# Values estimated by a neural network (not calculations)

We ran ML-DFT (r2SCAN) on hexagonal Ti2Ag21Se15 (space group P6/mmm) and found that its modulus of rigidity (G) is 12.6 GPa.